README: all listed values are machine-learned estimates of what the stated method would give and should not be cited as calculations or measurements. Some random noise has been added.

In this work, the pairing energy for neutral pair from neutral constituents (energy cost of separating the pair) for a nearest-neighbor Cl<sub>i</sub>–C<sub>La</sub> pair in hexagonal La<sub>2</sub>O<sub>3</sub> (P-3m1, no. 164) at the estimated HSE06 level is about 3.22 eV.
For the strontium monogermanide/silicon(110) heterointerface hosting an interstitial Ag atom (remark: an idealized interface), the estimated r2SCAN segregation energy per atom (most stable interface position minus a position inside the semiconductor) is about -2.4 eV.
Entry for an iron–strontium defect pair (Feᵢ–Sr_In) in monoclinic InGaZnO₄ (IGZO) (P2/m, alloy in an ordered configuration): estimated HSE06 association energy for neutral defects (> 0 is attractive) = 2.52 eV.
For the Bi(O)–Mn(i) complex in fluorite CeO2, the E_b (energy released on pairing) for neutral defects at the estimated HSE06 level of theory is 1.3 eV.
Our estimated HSE06 estimate of the incremental interstitial binding energy for the Ta interstitial bound to the vacancy-dopant cluster Si4V in diamond-cubic germanium (remark: all defects neutral) is 4.4 eV.
Question: For the strontium/silicon(001) heterointerface hosting the Li_i defect (remark: an idealized interface), what is the interfacial segregation energy in estimated r2SCAN? Answer: -0.5 eV.
Next is the Cᵢ-Hᵢ associate in 4H-silicon carbide (P6₃mc, No. 186), where estimated HSE06 puts the pair binding energy (neutral defects, isolated defects minus complex) at 2.6 eV.
Based on estimated r2SCAN, the segregation energy (negative when the best interface site is more stable than a site inside the semiconductor) for thulium on SiGe(001) with Ga on a host lattice site at the interface (remark: an idealized interface) is estimated at -0.9 eV.
The relaxed separation energy per unit area obtained with estimated r2SCAN+rVV10 for a film of rhodium(001) on calcium fluoride (111) with Cl at an areal density of 8.9 nm^-2 at the interface (remark: this method failed a lab check: a work of adhesion's change between two substrates) is about 0.4 J/m^2.
For the binding energy (neutral defects, positive = bound) of a pair made of substitutional Te and Ru in an interstitial position in diamond-cubic Ge (Fd-3m), estimated HSE06 yields 1.12 eV.
As for an interface holding 9.1 atoms of Cl per square nanometre between lead(111) and sodium chloride (110) (remark: not checked against measurements), the relaxed work of separation (impurity left on the energetically preferred surface) with estimated r2SCAN comes out at 0.2 J/m^2.
In the estimated r2SCAN+rVV10 description of the antimony(0001)/TaN-terminated ε-TaN-structured tantalum nitride (112̄1) boundary decorated with 10.0 O atoms per square nanometre (remark: this method has passed no lab check, and failed one on pairs that react), the work of adhesion (energy per area to part the interface into relaxed surfaces, leaving the impurity where the energy is lower) is 0.45 J/m^2.
The estimated r2SCAN prediction for the relaxed adhesion energy (work per area to split the interface, minimized over which surface keeps the impurity) of titanium nitride (001) in contact with dimolybdenum carbide (111) across an interface containing 7.5 atoms/nm² of Si (remark: not checked against measurements) is 0.56 J/m^2.
Result for one Fe atom in an interstitial position at the buried interface of Y₀.₆B₀.₄O₁.₅-covered silicon(001) (remark: an idealized interface; a learned potential made the glass), estimated r2SCAN level, segregation energy (dopant energy at the best interface site minus that inside the semiconductor): 0.04 eV.
